Surrogate-model predictions

Formula & Method & Work of separation [J/m²] \\
\hline
I-42d MgSiAs2(001) on F-43m InAs(100) & ML-r2SCAN+rVV10 & 2.67 \\